LiCaH₃ (Pnma) | ML-DFT (r2SCAN) | predicted gap slope with log volume: 0.35 eV
NaScTi₂O₆ (C2/c) | ML-DFT (r2SCAN) | predicted gap slope with log volume: -1.54 eV
Na3AsS3 (P213) | ML-DFT (r2SCAN) | predicted gap slope with log volume: 0.18 eV
C₁₂H₁₀PbN₂O₆ (C2/c) | ML-r²SCAN+rVV10 | predicted gap slope with log volume: 1.61 eV
Ni2C2O4 (P-1) | ML-DFT (r2SCAN) | predicted gap slope with log volume: 0.77 eV
Ag₂Si₂O₅ (Ima2) | ML-r²SCAN+rVV10 | predicted gap slope with log volume: -0.32 eV
RbBrO3 (R3m) | ML-DFT (r2SCAN) | predicted gap slope with log volume: 2.80 eV
Be₄NiO₅ (P3̄) | ML-r²SCAN+U | predicted gap slope with log volume: -1.44 eV
Sc₂AlN₃ (C2) | ML-DFT (r2SCAN) | predicted gap slope with log volume: 1.22 eV
Fe3Nb2P6O24Te (P1) | ML-r²SCAN+U | predicted gap slope with log volume: -0.12 eV
CaMg₃Ta₂Ir₂O₁₂ (P4̄2m) | ML-DFT (r2SCAN) | predicted gap slope with log volume: -2.62 eV
BaGa₂Te₄ (I422) | ML-r²SCAN+rVV10 | predicted gap slope with log volume: 2.15 eV